Estimated by a model fitted to DFT

Ba(110) on NaTaO3(120) was studied in ML-estimated r²SCAN+rVV10 (remark: this method failed a lab check: a work of adhesion's change between two substrates), where its work of interfacial separation per unit area equals 1.08 J m-2.
Within ML-estimated r²SCAN+rVV10, I-4 Ni3P(110) on I-42d CuGaTe2(110) (remark: this method failed a lab check: work of separation) is found to have an interface separation energy of 1.28 J m-2.